At the ML-r2SCAN+rVV10 with HSE06 band edges level, C2/c Nb2O5(111) on I41/amd Mg2NF(001) shows a ΔEc (Nb2O5 relative to Mg2NF) of -1.60 eV.
According to ML-r2SCAN+rVV10 with HSE06 band edges, Cmc21 HfGeTe4(010) on Fd-3m C(110) has a ΔEc (HfGeTe4 relative to C) of -3.25 eV.
According to ML-r2SCAN+rVV10 with HSE06 band edges, MgSe(100) with a KHgF3(110) overlayer has a ΔEc (KHgF3 relative to MgSe) of -1.88 eV.
According to ML-r2SCAN+rVV10 with HSE06 band edges, BaCu2O2(001) with an Ag2ZnSnS4(001) overlayer has a ΔEc (Ag2ZnSnS4 relative to BaCu2O2) of -1.49 eV.
At the ML-r2SCAN+rVV10 with HSE06 band edges level, tetragonal PbS(100) with a LaN(100) overlayer shows a ΔEc (LaN relative to PbS) of -0.06 eV.
According to ML-r2SCAN+rVV10 with HSE06 band edges, P3121 AlPO4(0001) on C2/c BiO2(100) has a ΔEc (AlPO4 relative to BiO2) of 4.33 eV.
According to ML-r2SCAN+rVV10 with HSE06 band edges, Fm-3m BaO(100) on Pbam Ca2SnO4(101), fit 2 has a ΔEc (BaO relative to Ca2SnO4) of -0.05 eV.
At the ML-r2SCAN+rVV10 with HSE06 band edges level, Sr2AsI(0001) (R-3m) with an AlGaN2(110) [wurtzite (10-10)] overlayer, lattice match 2 shows a ΔEc (AlGaN2 relative to Sr2AsI) of 0.93 eV.
According to ML-r2SCAN+rVV10 with HSE06 band edges, MgTiO3(0001) with a BaS(100) overlayer has a ΔEc (BaS relative to MgTiO3) of -0.01 eV.
According to ML-r2SCAN+rVV10 with HSE06 band edges, NaCl(100) with a ScN(100) overlayer has a ΔEc (ScN relative to NaCl) of -2.07 eV.
At the ML-r2SCAN+rVV10 with HSE06 band edges level, monoclinic Al2O3(100) with a Ba2ZnO3(001) overlayer shows a ΔEc (Ba2ZnO3 relative to Al2O3) of -1.33 eV.
At the ML-r2SCAN+rVV10 with HSE06 band edges level, C2/c Nb2O5(111) on Cmc21 Si2N2O(110) shows a ΔEc (Nb2O5 relative to Si2N2O) of -3.67 eV.
At the ML-r2SCAN+rVV10 with HSE06 band edges level, HgCdTe2(001) [zincblende (100)] with a LaSeF(0001) overlayer shows a ΔEc (LaSeF relative to HgCdTe2) of 1.53 eV.
According to ML-r2SCAN+rVV10 with HSE06 band edges, In2O3(100) with a Cu2CdSiTe4(110) overlayer has a ΔEc (Cu2CdSiTe4 relative to In2O3) of 0.99 eV.
According to ML-r2SCAN+rVV10 with HSE06 band edges, Ca2SnO4(010) with a tetragonal HfO2(100) overlayer has a ΔEc (HfO2 relative to Ca2SnO4) of 1.83 eV.
According to ML-r2SCAN+rVV10 with HSE06 band edges, Si(110) with a SiC2N4(110) overlayer has a ΔEc (SiC2N4 relative to Si) of 2.33 eV.
According to ML-r2SCAN+rVV10 with HSE06 band edges, Cu2ZnSnS4(001) with an AlInP2(112) [zincblende (110)] overlayer has a ΔEc (AlInP2 relative to Cu2ZnSnS4) of 0.70 eV.
At the ML-r2SCAN+rVV10 with HSE06 band edges level, TiO2(112) (I41/amd) with a NiTiO3(0001) overlayer, lattice match 2 shows a ΔEc (NiTiO3 relative to TiO2) of 2.29 eV.
According to ML-r2SCAN+rVV10 with HSE06 band edges, P63/mmc MoTe2(0001) on Cmcm InPO4(112), fit 2 has a ΔEc (MoTe2 relative to InPO4) of -0.19 eV.
At the ML-r2SCAN+rVV10 with HSE06 band edges level, MgSiN2(100) with a Bi2Te3(0001) overlayer shows a ΔEc (Bi2Te3 relative to MgSiN2) of -4.33 eV.
At the ML-r2SCAN+rVV10 with HSE06 band edges level, BaS(100) with a GaP(110) overlayer shows a ΔEc (GaP relative to BaS) of 0.14 eV.
According to ML-r2SCAN+rVV10 with HSE06 band edges, AgAlSe2(101) with a Rb2S3(110) overlayer has a ΔEc (Rb2S3 relative to AgAlSe2) of 0.69 eV.
According to ML-r2SCAN+rVV10 with HSE06 band edges, triclinic HfZrO4(001) [baddeleyite (001)] with a Ca4As2O(001) overlayer has a ΔEc (Ca4As2O relative to HfZrO4) of -0.02 eV.
At the ML-r2SCAN+rVV10 with HSE06 band edges level, Cu3VSe4(100) with a BaTiF6(01-12) overlayer shows a ΔEc (BaTiF6 relative to Cu3VSe4) of -0.30 eV.
At the ML-r2SCAN+rVV10 with HSE06 band edges level, BeTe(110) with a MgGeO3(110) overlayer shows a ΔEc (MgGeO3 relative to BeTe) of -1.33 eV.
According to ML-r2SCAN+rVV10 with HSE06 band edges, InGaN2(010) [wurtzite (10-10)] with an AlInN2(010) [wurtzite (10-10)] overlayer has a ΔEc (AlInN2 relative to InGaN2) of 0.60 eV.
At the ML-r2SCAN+rVV10 with HSE06 band edges level, cubic SrZrO3(100) with a MgBr2(0001) overlayer shows a ΔEc (MgBr2 relative to SrZrO3) of -1.58 eV.
At the ML-r2SCAN+rVV10 with HSE06 band edges level, La2O2Te(103) with a Ga2AsP(001) [zincblende (100)] overlayer, lattice match 2 shows a ΔEc (Ga2AsP relative to La2O2Te) of -0.26 eV.
According to ML-r2SCAN+rVV10 with HSE06 band edges, BaZnF4(010) with an InAs(110) overlayer has a ΔEc (InAs relative to BaZnF4) of -2.04 eV.
At the ML-r2SCAN+rVV10 with HSE06 band edges level, InGaP2(001) [zincblende (100)] with a Cu2CdGeSe4(001) overlayer, lattice match 2 shows a ΔEc (Cu2CdGeSe4 relative to InGaP2) of -1.58 eV.
According to ML-r2SCAN+rVV10 with HSE06 band edges, SrO(100) with a LaAsTe(100) overlayer has a ΔEc (LaAsTe relative to SrO) of -1.17 eV.
At the ML-r2SCAN+rVV10 with HSE06 band edges level, R-3c InF3(01-12) on Pnna SnWO4(010) shows a ΔEc (InF3 relative to SnWO4) of -0.13 eV.